Predictions of a model fitted to DFT for possibly hypothetical materials.

With ML-r2SCAN with HSE06 band edges, we obtain for Co on Mg's site in MgCO3 (R-3c) (remark: further charges may be stable) a transition level above valence band (0/-1) of 5.71 eV.